crystal & symmetry & functional & result \\
\hline
MoH11S17NO4 & P-1 & ML-r2SCAN+rVV10 shifted to the HSE06 gap & 589 nm refractive index 2.4 \\
SrPd2Sn & R-3m & ML-r²SCAN & elastic constant C$_{11}$ 143 GPa \\